Q: What does ML-DFT (r2SCAN) give for the Au3 Ca1 Mg4(111) surface (#123)?
A: The work function is 3.5 eV.

Q: What does ML-DFT (r2SCAN) give for the Al2 In1 Ni3(103) surface (#123)?
A: The work function is 4.7 eV.

Q: What does ML-DFT (r2SCAN) give for the As1 Ni6 Si1(100) surface (#63)?
A: The work function is 4.8 eV.

Task: estimate the ML-DFT (r2SCAN) result for the Al3 B4 Si1 Ti4 V11(40-1) surface (#8).
Answer: work function 4.1 eV

Q: What does ML-r2SCAN+rVV10 give for the As1 Ba3 Ni1 O4 Sc1(112) surface (#123)?
A: The work function is 2.2 eV.

Q: What does ML-DFT (r2SCAN) give for the Ni1 Sn1(101) surface (#123)?
A: The work function is 4.5 eV.

Task: estimate the ML-r2SCAN+rVV10 result for the Cu1 Na1 Pt1(101) surface (#74).
Answer: work function 3.0 eV

Task: estimate the ML-DFT (r2SCAN) result for the Bi4 La3 Mn4(001) surface (#71).
Answer: work function 3.2 eV

Task: estimate the ML-DFT (r2SCAN) result for the Al1 Ru2 Si1(101) surface (#123).
Answer: work function 4.6 eV

Task: estimate the ML-r2SCAN+rVV10 result for the Bi1 Zr3(101) surface (#86).
Answer: work function 3.7 eV

Q: What does ML-DFT (r2SCAN) give for the Fe1 Pd4 Pt1 Sn2(001) surface (#139)?
A: The work function is 4.4 eV.

Q: What does ML-r2SCAN+rVV10 give for the O6 Sb2 V1(0001) surface (#162)?
A: The work function is 4.5 eV.